Surrogate-model predictions

rutile IrO₂ (100) with a tetragonal CoPt (001) overlayer; ML-r2SCAN+rVV10; work of separation (WoS): 3.5 J m-2